Surrogate-model predictions for real and hypothetical materials (not first-principles results)

Within ML-r2SCAN+rVV10 with HSE06 band edges, cubic AlP(100) on top of orthorhombic Rb2S3(100) is found to have a ΔEv (film relative to the substrate) of -0.49 eV.